Estimates for ideal, clean interfaces

ML-estimated r²SCAN+rVV10 predicts that a film of β-Ta2N(11-2-1) on rhombohedral Bi2Se3(0001) (remark: this method failed a lab check: work of separation) has a work of separation of 2.18 J/m². ML-estimated r²SCAN+rVV10 gives P21/c NdS2(100) on Fddd Sc2Te3(001) a work of separation of 0.73 J/m². ML-estimated r²SCAN+rVV10 gives a film of hexagonal Pd2Si(10-10) on tetragonal Zr2Si(101) a work of separation of 3.62 J/m². ML-estimated r²SCAN+rVV10 predicts that a film of L10 MnPt(001) on hcp Os(0001) has a work of separation of 4.95 J/m². ML-estimated r²SCAN+rVV10 gives a film of cubic LaMg(100) on marcasite-type NiSb2(101) a work of separation of 2.38 J/m². ML-estimated r²SCAN+rVV10 predicts that the Mo(110)/CaCO3(10−14) interface (remark: this method failed a lab check: a work of adhesion's change between two substrates) has a work of separation of 0.99 J/m². ML-estimated r²SCAN+rVV10 gives a film of cubic CsPbCl3(100) on rhombohedral CaCN2(11-20) a work of separation of 0.78 J/m². ML-estimated r²SCAN+rVV10 predicts that a film of tetragonal Hf2Ge(101) on rhombohedral Th3N4(0001) (remark: this method failed a lab check: work of separation) has a work of separation of 2.23 J/m².